Machine-learning estimates, not calculations

ML-predicted r2SCAN+rVV10 gives Pd$_{13}$Te$_{3}$(111) [Fd-3m]/PdHg(110) [P4/mmm] a work of separation of 2.5 J/m^2.
ML-predicted r2SCAN+rVV10 gives the rock salt-type NaF(110)–Ni(001) interface (remark: this method failed a lab check: a work of adhesion's change between two substrates) a work of separation of 0.7 J/m^2.
ML-predicted r2SCAN+rVV10 predicts that Ta$_{2}$AlC(0001) [P6$_{3}$/mmc]/ZrO$_{2}$(100) [Pca2$_{1}$] (remark: this method failed a lab check: work of separation) has a work of separation of 2.9 J/m^2.
ML-predicted r2SCAN+rVV10 gives MgPd(100) [Pm-3m]/K$_{2}$O(111) [Fm-3m] (remark: this method failed a lab check: work of separation) a work of separation of 0.6 J/m^2.